Approximate values from a learned model for possibly hypothetical materials:

When AuBaGe3Mg2Sc4Zn9 in P4/mmm is calculated with ML-DFT (r2SCAN), the E_form is -0.43 eV per atom. We ran ML-r²SCAN+rVV10 on C4H6FKN2O6S in P-1 and found that its E_form is -0.91 eV per atom. When HfN31Ti29 in P3m1 is calculated with ML-DFT (r2SCAN), the E_form is -1.92 eV per atom. We ran ML-r²SCAN+rVV10 on Bi4CuNiSb2Te10 in P-1 and found that its E_form is -0.13 eV per atom. We ran ML-DFT (r2SCAN) on NaIr8 in P3m1 and found that its E_form is 0.07 eV per atom. We ran ML-DFT (r2SCAN) on TiRuSn2 in P4/mmm and found that its E_form is -0.18 eV per atom. We ran ML-DFT (r2SCAN) on Cu2Pt2Sb4Ti3 in R3m and found that its E_form is -0.59 eV per atom. We ran ML-r²SCAN+rVV10 on CaIn2SnO6 in P1 and found that its E_form is -2.20 eV per atom. When Al12As6GaKSe12 in P2/c is calculated with ML-r²SCAN+rVV10, the E_form is -0.84 eV per atom. We ran ML-DFT (r2SCAN) on F3INaSb in Pbca and found that its E_form is -2.21 eV per atom. When Fe2GaMoO6 in R3 is calculated with ML-r²SCAN+U, the E_form is -1.85 eV per atom. We ran ML-DFT (r2SCAN) on N6Na3TaU2 in C2/m and found that its E_form is -1.22 eV per atom. When PdO2 in P-3m1 is calculated with ML-DFT (r2SCAN), the E_form is -0.42 eV per atom. We ran ML-r²SCAN+rVV10 on CdSTeZn in R3m and found that its E_form is -0.66 eV per atom. When Hf3NbO in P4/mbm is calculated with ML-DFT (r2SCAN), the E_form is -1.11 eV per atom. When Ac2O7W2 in I4_1/a is calculated with ML-r²SCAN+U, the E_form is -2.92 eV per atom.